# Predictions of a model fitted to DFT for known or invented materials (not first-principles results)

Q: What does ML-HSE06 + SOC give for the interface of In$_{0.625}$Al$_{0.25}$Ga$_{0.125}$P with InAlAs (In fraction 0.1875), coherently strained to (001)-oriented InP (remark: this method failed a lab check)?
A: The VBM of In$_{0.625}$Al$_{0.25}$Ga$_{0.125}$P relative to In$_{0.1875}$Al$_{0.8125}$As is -0.1 eV.